HgI₂(001) (P4₂/nmc) on top of GeTe(100) (Fm3̄m) by ML-r2SCAN+rVV10 (remark: this method failed a lab check) => work of separation 0.26 J/m²
P21/m HfTe3(001) on P6/mmm LaCu2(10-11) by ML-r2SCAN+rVV10 (remark: this method failed a lab check) => work of separation 1.57 J/m²
AuSn₄(010) (Ccce) on top of InSe(0001) (R3m) by ML-r2SCAN+rVV10 (remark: this method failed a lab check) => work of separation 0.30 J/m²
ZnAl₂O₄(110) (Fd3̄m) on top of NbAs(101) (I4₁md) by ML-r2SCAN+rVV10 (remark: this method failed a lab check) => work of separation 1.73 J/m²
I-43m Pd16S7(110) on Immm Rb2PtS2(011) by ML-r2SCAN+rVV10 (remark: this method failed a lab check) => work of separation 1.14 J/m²
CuAl(112̄) (C2/m) on top of TiRu(110) (Pm3̄m), lattice match 3 by ML-r2SCAN+rVV10 (remark: this method failed a lab check) => work of separation 3.75 J/m²
CuGaSe₂(110) (I4̄2d) on top of SiC(100) (F4̄3m) by ML-r2SCAN+rVV10 (remark: this method failed a lab check) => work of separation 2.45 J/m²
Fm-3m Cu(100) on P63/mmc InGaO3(11-20) by ML-r2SCAN+rVV10 (remark: this method failed a lab check) => work of separation 1.59 J/m²
Co₂MnGe(100) (Fm3̄m) on top of SrMoO₄(112) (I4₁/a) by ML-r2SCAN+rVV10 (remark: this method failed a lab check) => work of separation 1.26 J/m²
TiS₃(101̄) (P2₁/m) on top of PdF₄(110) (Fdd2) by ML-r2SCAN+rVV10 (remark: this method failed a lab check) => work of separation 1.22 J/m²
MgS(100) (Fm3̄m) on top of Bi₂SiO₅(100) (Cmc2₁) by ML-r2SCAN+rVV10 (remark: this method failed a lab check) => work of separation 1.30 J/m²
NbAs(001) (I4₁md) on top of SrZrO₃(100) (Pm3̄m) by ML-r2SCAN+rVV10 (remark: this method failed a lab check) => work of separation 2.12 J/m²